Estimates, from a fitted model

Columns: ML-estimated volume per atom [Å³]; ML-estimated Debye temperature θ_D [kelvins]
Sr₃PN: 25, 330
CsBaGaSe3: 34, 150
Ru₀.₉Ag₀.₁Sb₂: 21, 320
Cs₂Sr₃(As₂O₇)₂: 17.3, 300
Mn₃Zn₂Sn₄: 18.9, 280
Zn₄Co₂NiSe₂S₆: 19.4, 300
H₄RuC₄F₄O₂: 11.2, 240
Cs₂MnP₂H₆O₈: 13.6, 270
Ba₂Mg₇F₁₈: 12.5, 450
GdH6Se2PO9: 11.3, 310
Mg₃.₉₅Ni₀.₀₅Zn₇: 16.6, 350
Na₅AgGe₂Se₇: 26, 190
MoWO6: 13.8, 370
RbLaCr2O8: 15.7, 280
Ti₃SiAu: 16.3, 380
Li₂Co(CrO₄)₂: 11.7, 450
H₁₆O₄S₄I₅N₈Cl: 15.4, 180
BaMn₆SiO₁₂: 11.2, 470
Se₂Cl₂I₃N₄BrF₈: 22, 130
CsNa₂Cr₄In₃F₂₄: 14.2, 330
HLiSO₄: 11.5, 370
CsAuO₂: 24, 140
LuCo₅: 13.6, 340
Ca₃Eu₂(SiO₄)₃ (Ia3̄d): 12.5, 520
CaSi₆H₆N₂Cl₂O (Pc): 16.2, 340
Sr₆V₄S₁₁O₅: 21, 270
Ce₃InN₀.₉₁O₀.₀₁₅S₀.₀₃₅: 25, 230
Li₂P₂Cu₂O₇F₂: 10.8, 490
KFeCu₇Se₂Cl₉O₈: 18.8, 220
Li₅CrP₂O₈F₂ (P3): 10.2, 590
Be₁₃Dy₀.₂₅Y₀.₇₅: 9.7, 950
Rb₈Sn₃Bi₂S₁₃: 31, 170